Surrogate-model predictions

- film of Pnma Pt2Ge3(100) on P-3m1 Hf2N2S(0001): ML-predicted r2SCAN+rVV10 (remark: this method failed a lab check: work of separation) work of interfacial separation 1.54 J/m^2